Estimates, from a fitted model

# ML-estimated thermal conductivity [W/(cm K)]; ML-estimated coefficient of linear thermal expansion [10⁻⁶/K]; ML-estimated Young's modulus [GPa]; ML-estimated energy of formation [eV/atom]; ML-estimated hardness [HV]
K3AgTe2 (potassium silver telluride) is 0.0109, 28.9, 19, -0.97, 49.8
Fe2I5Tl is 0.0066, 22.6, 20, -0.45, 86
In0.97Yb0.03FeO3 is 0.089, 8.5, 200, -1.83, 894
Ga2FeTe4 (gallium iron telluride) is 0.0252, 10.1, 50, -0.38, 239
Y2CrO6 (yttrium chromium oxide) is 0.0381, 8.9, 130, -3.00, 638
Na6SnBi4I12F10 is 0.00474, 28.3, 20, -1.59, 88
Fe2P3 (iron phosphide) is 0.122, 10.0, 320, -0.46, 1058
CsGaI4 (cesium gallium iodide) (No. 88) is 0.00470, 34.6, 12, -1.05, 63
RbCr0.74Sn1.26Te4 is 0.0056, 21.6, 23, -0.51, 116
Zr2AgS2 is 0.120, 10.5, 120, -1.30, 364
PrDy3O6 (praseodymium dysprosium oxide) is 0.0287, 9.0, 170, -3.85, 815
Rb0.25Cs0.75Cl (rubidium cesium chloride) is 0.0070, 45.8, 24, -2.29, 22.4
CuSe0.87S0.13 is 0.062, 15.6, 52, -0.20, 118
Cd0.28Sr0.72F2 (cadmium strontium fluoride) is 0.0220, 18.4, 90, -3.70, 184
V4SnSe4 (vanadium tin selenide) is 0.0208, 13.7, 90, -0.77, 353
LaCd3Sb3 (lanthanum cadmium antimonide) is 0.0147, 12.7, 57, -0.46, 195